Properties predicted by machine learning for materials that may not exist

[ML-r2SCAN with HSE06's shift] Ga34Sb13S53 glass (at.%) (remark: a learned potential made the glass; this method failed a lab check): estimated optical band gap Eg from the Tauc plot = 1.58 eV
[ML-r2SCAN+rVV10] Ge27Sb8Se33S32 glass (at.%) (remark: a learned potential made the glass): formation energy = -0.23 eV/atom
[ML-HSE06 on a learned potential's paths] lanthanum vanadium oxide LaVO4 in I41/amd, Va_La migration, ion charge: 3, path: the easiest: migration energy = 1.92 eV
[ML-r2SCAN+rVV10] P6422 TaSi2(0001) on P63mc InN(11-20), fit 3 (remark: this method failed a lab check): work of separation = 2.64 J m-2
[ML-r2SCAN+U] In3WO7 in P1: electron effective mass m* = 0.39 m_0
[ML-r2SCAN with HSE06's shift] Si0.83Hf0.17O1.19N0.54 glass (remark: a learned potential made the glass; this method failed a lab check): estimated optical band gap Eg from the Tauc plot = 4.57 eV
[ML-HSE06] CaMg2N2 in P-3m1, (0001) surface, from the bulk band edges: ionization energy = 3.42 eV
[ML-r2SCAN] ZnO–In2O3–SnO2–Ga2O3 glass (62.2 mol% ZnO, 18.3 mol% In2O3, 15.9 mol% SnO2, 3.7 mol% Ga2O3) (remark: a learned potential made the glass): static dielectric constant = 14.5
[ML-r2SCAN+rVV10 with HSE06 band edges] cubic indium oxide (100) grown on orthorhombic gadolinium scandate (110) (remark: 4f levels left out): VBO (In2O3 relative to GdScO3) = -0.16 eV
[ML-r2SCAN+rVV10] BL CdI2O6 (remark: this method failed a lab check): work of separation = 0.789 J m-2
[ML-RPBE] Nb2IrSn in Fm-3m, (110) surface: DFT-RPBE HCOO adsorption energy = -2.26 eV
[ML-r2SCAN+U] Mn1 O6 Si1 Sn1 in P42nm, (100) surface plane, from the bulk band edges: ionization energy = 8.15 eV
[an ML model of a dielectric-dependent hybrid + SOC] K0.5Ag0.5NbO3/bismuth indate interface, (001) orientation, at the in-plane lattice constant of PrScO3 (remark: this method failed a lab check): VBO (K0.5Ag0.5NbO3 relative to BiInO3) = -0.38 eV
[ML-r2SCAN] Ba1 Ga2 Mg3 N6 Ti1 in P21: hole eff. mass = 2.35 m_0
[ML-r2SCAN] V2Pt9Au intermetallic in P4/mmm: elastic shear modulus = 88 GPa
[ML-HSE06] Ca3 In4 O19 Si7 in P-1, nitrogen at the oxygen position (remark: further charges may be stable): (-/0) charge transition level above the VBM = 0.65 eV